# Neural-network predictions for real and hypothetical materials (not first-principles results)

Calculations on KTl2ScBr6 (R3) with ML-r²SCAN+rVV10 yield a mean electron effective mass of 8.2 electron masses.